Machine-learning estimates, not calculations

compound  space group  system  functional  result
wurtzite GaN  P63mc  Fe on Ga's site next to La on Ga's site  ML-predicted HSE06  complex binding energy ((Fe_Ga-La_Ga)^{•} formed from Fe_Ga^{×} + La_Ga^{•}, > 0 is attractive) 0.44 eV
InP  -  F at the P position next to O at the P position  ML-estimated HSE06  complex binding energy ((F_P-O_P)^{×} formed from F_P^{×} + O_P^{×}, > 0 is attractive) 0.73 eV